- Mg5OSe4 (#79): ML-r²SCAN+rVV10 maximum ω_LO(Γ) 487 cm^-1
- Ra2CoSe2O6I2 (#58): ML-r²SCAN+U maximum ω_LO(Γ) 834 cm^-1
- NbK2F5 (#62): ML-r²SCAN+U maximum ω_LO(Γ) 575 cm^-1
- Mo2Zn2Se3O3 (#215): ML-r²SCAN+rVV10 maximum ω_LO(Γ) 672 cm^-1
- Ba3CaU2O9 (P-3m1): ML-r²SCAN+U maximum ω_LO(Γ) 737 cm^-1
- Sc6YLaB8O24 (#2): ML-r2SCAN maximum ω_LO(Γ) 1452 cm^-1
- Ba3OS2 (#71): ML-r²SCAN+rVV10 maximum ω_LO(Γ) 337 cm^-1
- Ga2In3La3O12 (#139): ML-r2SCAN maximum ω_LO(Γ) 684 cm^-1